At the ML-PBEsol level, B2Co3 [No. 65] shows a shear modulus of elasticity of 126 GPa.